Estimated by a model fitted to DFT

With ML-predicted r²SCAN+rVV10, we obtain for strontium zinc oxide (001) on a chromium triiodide (0001) substrate an interfacial work of separation of 0.47 J/m².

With ML-predicted r²SCAN+rVV10, we obtain for niobium(110) bonded to niobium pentoxide (110) (B-type pentoxide type) (remark: this method failed a lab check: a work of adhesion's change between two substrates) an interfacial work of separation of 2.57 J/m².

With ML-predicted r²SCAN+rVV10, we obtain for Pm-3m NdCd(100) on Cmcm Gd3NbO7(010) (remark: this method failed a lab check: work of separation) an interfacial work of separation of 1.83 J/m².

With ML-predicted r²SCAN+rVV10, we obtain for trivanadium silicide (110) on a SrPd₂(111) substrate an interfacial work of separation of 2.78 J/m².

Calculations on P6/mmm HfB2(11-20) on I4/mcm CoSn2(101) with ML-predicted r²SCAN+rVV10 yield an interfacial work of separation of 2.23 J/m².

Calculations on BiAlO₃(112̄0) on an indium niobate (110) substrate with ML-predicted r²SCAN+rVV10 yield an interfacial work of separation of 1.99 J/m².

With ML-predicted r²SCAN+rVV10, we obtain for Pm-3m LuPd(100) on I4/mmm La2BiO2(101) an interfacial work of separation of 2.22 J/m².

With ML-predicted r²SCAN+rVV10, we obtain for Ia-3 Dy2O3(110) on F-43m CdSe(110) an interfacial work of separation of 0.67 J/m².

With ML-predicted r²SCAN+rVV10, we obtain for lithium(110) bonded to molybdenum disilicide (001) (molybdenum disilicide type) (remark: this method has passed no lab check, and failed one on pairs that react) an interfacial work of separation of 2.29 J/m².

Calculations on hexagonal carbon(0001) on a Si₂CN₄(100) substrate with ML-predicted r²SCAN+rVV10 (remark: this method failed a lab check: work of separation) yield an interfacial work of separation of 0.32 J/m².

With ML-predicted r²SCAN+rVV10, we obtain for PdHg(101) on a dititanium nitride (110) substrate an interfacial work of separation of 3.33 J/m².

Calculations on vanadium(110) on a hexagonal copper aluminum oxide (112̄0) substrate with ML-predicted r²SCAN+rVV10 (remark: this method failed a lab check: work of separation) yield an interfacial work of separation of 2.33 J/m².

Calculations on platinum(100) on a TiGa₃(112) substrate with ML-predicted r²SCAN+rVV10 yield an interfacial work of separation of 4.48 J/m².

With ML-predicted r²SCAN+rVV10, we obtain for Co₂AlSi₂(0001) on an YCuS₂(100) substrate (remark: this method failed a lab check: work of separation) an interfacial work of separation of 0.8 J/m².

Calculations on platinum diarsenide (100) on a Cu₂ZnGeTe₄(001) substrate with ML-predicted r²SCAN+rVV10 yield an interfacial work of separation of 1.16 J/m².

Calculations on calcium fluoride (110) on a NaInS₂(101̄4) substrate with ML-predicted r²SCAN+rVV10 yield an interfacial work of separation of 0.71 J/m².